compound	space group	case	theory	remark	transition level above valence band (+1/0) [eV]
Ta2Pt3Se8	Pbam	Sb on Se's site	ML-hybrid DFT (HSE06)	further charges may be stable	0.20
Tl₂Zn₃S₆	R3, no. 146	S-on-Zn antisite defect	ML-r2SCAN+rVV10 with HSE06 band edges	further charges may be stable	0.69
NbRuO₄	P2/c, no. 13	interstitial Nb	ML-DD-RSH-CAM	further charges may be stable	1.74
TmSO4F	C2/m	F on O's site	ML-r2SCAN with HSE06 band edges	further charges may be stable; 4f levels left out	3.73
KSb	P2₁/c, no. 14	Te substitutional on Sb	ML-hybrid DFT (HSE06)	further charges may be stable	0.66
La₂TeS₆	P2₁2₁2₁, no. 19	interstitial Te	ML-r2SCAN with HSE06 band edges	further charges may be stable	0.92
BeGeP₂	I4̄2d, no. 122	missing P atom	ML-DD-RSH-CAM	further charges may be stable	0.60
Ba₃SeS₂	P3̄m1, no. 164	missing Se atom	ML-DD-RSH-CAM	further charges may be stable	3.38
Ga2GeO5	Pnnm	interstitial O	ML-hybrid DFT (HSE06)	further charges may be stable	1.62
RbH	Fm-3m	interstitial Li	ML-hybrid DFT (HSE06)	further charges may be stable	3.89
Sn₃O₄	P2₁/c, no. 14	Cl substitutional on O	ML-hybrid DFT (HSE06)	further charges may be stable	2.22
BiSrO₂Br	Cmcm, no. 63	Sn substitutional on Bi	ML-hybrid DFT (HSE06)	further charges may be stable	1.60